These calculated values have been blurred a little, so none is exact.

With exchange and correlation described by approximate HSE06, the pair binding energy (($\mathrm{Zn_{Al}}$–$\mathrm{Cu_{i}}$)$^{+}$ from $\mathrm{Zn_{Al}}^{-}$ + $\mathrm{Cu_{i}}^{2+}$, positive means attraction) for the Cu–Zn complex ($\mathrm{Cu_{i}}$–$\mathrm{Zn_{Al}}$) in alpha-Al$_{2}$O$_{3}$ (#167) (remark: Zn_Al–Cu_i can rearrange into a lower defect) is about 0.9 eV.
As for Cr migration by the interstitial mechanism in Si3N4 (P63/m, β-phase, charge +1, unpaired electrons: 5), the [0 0 1] migration barrier with approximate r2SCAN comes out at 0.34 eV.
In this work, the change in electron Schottky barrier height for P for Si in plane 5 (site 1, with 1 Ge and 3 Si as neighbours) at a contact of amorphous Ti0.62(Si,Ge)0.38 on Si0.5Ge0.5, sample 3 at the approximate r2SCAN (VASP, relaxed, force limit: 0.01, k points: 4) level is -0.5 eV.
Within approximate HSE06, the pair binding energy (neutral defects, positive means attraction) for the Ti–Mg complex ($\mathrm{Ti_{Hf}}$–$\mathrm{Mg_{Hf}}$) in HfZrO$_{4}$ (#7, ordered alloy phase) (remark: the host may rearrange around Mg_Hf(0)) comes to 0.5 eV.
Turning to 1L-Mo$_{0.25}$W$_{0.75}$Se$_{2}$/1L-WS$_{2}$, the approximate r2SCAN+rVV10 with HSE06 band edges ΔE$_{c}$ (Mo$_{0.25}$W$_{0.75}$Se$_{2}$ relative to WS$_{2}$) amounts to -0.09 eV.
The approximate r2SCAN+rVV10 with HSE06 band edges number for the ΔE$_{v}$ (Ca$_{3}$Ti$_{2}$O$_{7}$ relative to TmOI) of Cmc21 Ca3Ti2O7(100) on P4/nmm TmOI(001) (remark: 4f levels left out) is about 0.72 eV.
The approximate r2SCAN result for the W$_{sep}$ (unrelaxed) of crystalline Al$_{3}$Ti on a-HfSiO$_{4}$ (remark: a learned potential made the glass) is about 1.11 J m⁻².
Approximate r2SCAN predicts the diffusivity activation energy E$_{A}$ for W migration by the vacancy mechanism in Ta (Im-3m, bcc, on Ta's site, paired with a vacancy of Ta) to be 4.46 eV.
Note on Au migration by the interstitial mechanism in TiO2 (P42/mnm, rutile, charge +1): [0 0 1] migration barrier with approximate HSE06 is 1.01 eV.
Here the (3−/4−) transition level above the valence band for Mg on Al's site next to a vacancy of Al in theta-Al2O3 (C2/m) (remark: Mg_Al–v_Al(-3) may not be converged; Mg_Al–v_Al(-4) may not be converged; Mg_Al–v_Al can rearrange into a lower defect) is given by approximate r2SCAN as 1.85 eV.
The approximate r2SCAN data give the upper-bound estimate of the three-dimensional migration energy barrier for N migration by the interstitial mechanism in SiC (P63mc, 4H, charge -1) as 3.47 eV.
Q: What is the approximate r2SCAN (0/−) acceptor level above the valence band for the N–Al complex ($\mathrm{N_{C}}$–$\mathrm{Al_{C}}$) in cubic diamond (C)? A: 3.94 eV.
According to approximate r2SCAN, the vacancy formation energy E$_{f}$ for diffusion of the $\mathrm{Zr_{Ru}}$-$\mathrm{V_{Ru}}$ complex in hcp Ru (#194) equals about 2.96 eV.
Next is the In–Ga complex ($\mathrm{In_{Si}}$–$\mathrm{Ga_{Si}}$) in c-Si, where approximate HSE06 puts the pair binding energy (neutral defects, positive means attraction) at about 1.0 eV.
Next is the tetragonal Ca$_{2}$ZnN$_{2}$(001)/tetragonal ZrO$_{2}$(001) interface, where approximate r2SCAN+rVV10 with HSE06 band edges puts the ΔE$_{c}$ (Ca$_{2}$ZnN$_{2}$ relative to ZrO$_{2}$) at 1.13 eV.
